Estimates from a network trained on simulations for real and hypothetical materials.

We ran ML-r2SCAN+rVV10 on a bilayer of Nb₂Te₃ (remark: this method failed a lab check) and found that its separation energy per unit area is 0.369 J m-2.
We ran ML-r2SCAN+rVV10 on a bilayer of InSiS₃ (remark: this method failed a lab check) and found that its separation energy per unit area is 0.242 J m-2.
When a bilayer of ZrPCl is calculated with ML-r2SCAN+rVV10 (remark: this method failed a lab check), the separation energy per unit area is 0.245 J m-2.
When a bilayer of Bi₂Te₂S is calculated with ML-r2SCAN+rVV10 (remark: this method failed a lab check), the separation energy per unit area is 0.289 J m-2.
We ran ML-r2SCAN+rVV10 on a bilayer of CrOI (remark: this method failed a lab check) and found that its separation energy per unit area is 0.265 J m-2.
When bilayer SrCl2O4 is calculated with ML-r2SCAN+rVV10 (remark: this method failed a lab check), the separation energy per unit area is 0.317 J m-2.
When bilayer CrLi2Se4 is calculated with ML-r2SCAN+rVV10 (remark: this method failed a lab check), the separation energy per unit area is 0.308 J m-2.
When a bilayer of TaSe₂Br₂ is calculated with ML-r2SCAN+rVV10 (remark: this method failed a lab check), the separation energy per unit area is 0.231 J m-2.
When a bilayer of HfTe₃ is calculated with ML-r2SCAN+rVV10 (remark: this method failed a lab check), the separation energy per unit area is 0.381 J m-2.
We ran ML-r2SCAN+rVV10 on bilayer TiAgP2Se6 (remark: this method failed a lab check) and found that its separation energy per unit area is 0.265 J m-2.
We ran ML-r2SCAN+rVV10 on a bilayer of SbOF₃ (remark: this method failed a lab check) and found that its separation energy per unit area is 0.323 J m-2.
When a bilayer of KC₃H₃O₃ is calculated with ML-r2SCAN+rVV10 (remark: this method failed a lab check), the separation energy per unit area is 0.223 J m-2.